# Output of a DFT surrogate for materials that may not exist (not simulated directly)

According to ML-r²SCAN, quasi-harmonic to first order, YGaBi (F-43m, no. 216) has a r2SCAN-calculated average linear thermal expansivity at T = 300 K of 15.7 ×10⁻⁶ K⁻¹.